Compound & Method & Remark & Reversible work per unit area to separate the interface into two free surfaces [J/m2] \\
\hline
B-terminated ScB2(0001)/RuAl(110) interface & ML-r2SCAN+rVV10 & this method failed a lab check & 5.26 \\